Note: every value here is a machine-learned estimate of the named method's result; none was calculated or measured. Some random noise has been added.

The binding energy (positive if they attract) (between neutral defects) obtained with estimated DFT-HSE06 for the (Al_{i}–Ta_{i}) defect complex in zinc-blende ZnS is about 2.6 eV.
Going by estimated DFT-HSE06, the binding energy (positive if they attract) (between neutral defects) for the Cr-Si pair (Cr_Ti–Si_O) in anatase TiO2 should be -0.05 eV.
With the estimated DFT-HSE06 functional, the association energy (neutral defects, energy cost of separating the pair) for a selenium–scandium defect pair (Se$_{O}$–Sc$_{i}$) in rutile TiO$_2$ works out to -0.30 eV.
As for a pair made of a substitutional chromium impurity at the tungsten site and a substitutional silicon impurity at the tungsten site in 2H-tungsten diselenide, the association energy (neutral pair from neutral constituents, positive means attraction) with estimated DFT-HSE06 comes out at 0.6 eV.
[estimated DFT-HSE06] The binding energy (positive if they attract) (between neutral defects) for H on O's site next to Pt on Ti's site in anatase TiO2 (I41/amd) is 1.8 eV.
The association energy (neutral defects, positive if bound) for Ta incorporated on the In sublattice adjacent to Sb incorporated on the O sublattice in ZnGaInO4 (P2/m, an ordered alloy), according to estimated DFT-HSE06, is about 0.8 eV.
In the estimated DFT-HSE06 description of a gold interstitial complexed with a sulfur interstitial in cubic yttrium oxide (Ia-3), the binding energy (positive if they attract) (between neutral defects) is 1.6 eV.
Checked the estimated DFT-HSE06 binding energy (positive if bound) for neutral defects for Hf on C's site next to vanadium on C's site in C (Fd-3m) and got 2.6 eV.
Within estimated DFT-HSE06, the complex binding energy (energy released on pairing) for neutral pair from neutral constituents for a vacancy–Ni defect pair (V(N)–Niᵢ) in GaN (gallium mononitride) comes to 3.4 eV.
For a system consisting of a Sb atom occupying an O lattice site next to an As atom occupying an O lattice site in α-tin monoxide, the estimated DFT-HSE06 association energy (positive if bound) for neutral pair from neutral constituents is about 0.5 eV.
What does estimated DFT-HSE06 give for the E_bind for neutral defects (isolated defects minus complex) of the Y–Nb complex (Y_Ge–Nbᵢ) in α-quartz germanium dioxide? 6.24 eV.
